Q: What does ML-r2SCAN+rVV10 with HSE06 band edges give for Sb(0001) on YAlO3(100) (orthorhombic perovskite structure)?
A: The electron barrier height is 3.80 eV.

Task: estimate the ML-r2SCAN+rVV10 with HSE06 band edges result for the CuPd(110)–ZnAl2O4(001) (spinel type) interface.
Answer: electron barrier height 2.87 eV

Task: estimate the ML-r2SCAN+rVV10 with HSE06 band edges result for the Cu3Au(111)–LaScO3(001) (orthorhombic perovskite type) interface.
Answer: electron barrier height 2.68 eV

Q: What does ML-r2SCAN+rVV10 with HSE06 band edges give for the Ta(110)–YOF(0001) (rhombohedral oxyfluoride type) interface?
A: The electron barrier height is 2.40 eV.

Task: estimate the ML-r2SCAN+rVV10 with HSE06 band edges result for the Re(0001)–Bi2O3(010) (bismite type) interface.
Answer: electron barrier height 1.08 eV

Task: estimate the ML-r2SCAN+rVV10 with HSE06 band edges result for the Ni(001)–In2O3(01−12) (corundum structure) interface.
Answer: electron barrier height -0.17 eV

Task: estimate the ML-r2SCAN+rVV10 with HSE06 band edges result for the Cr(110)–MgF2(101) (rutile type) interface.
Answer: electron barrier height 2.92 eV

Q: What does ML-r2SCAN+rVV10 with HSE06 band edges give for the Sn(100)–CaTiO3(001) (orthorhombic perovskite type) interface?
A: The electron barrier height is 0.19 eV.